formula, symmetry, functional, result
AgPdO2, #53, ML-r²SCAN, "isotropic average of the lattice thermal conductivity tensor at room temperature without isotopic disorder (phonon Boltzmann equation, r2SCAN meta-GGA) 10.9 W/mK"
Na7CaBi (11-20) surface, #156, ML-RPBE, nitrogen adsorption energy calculated with the RPBE functional 0.13 eV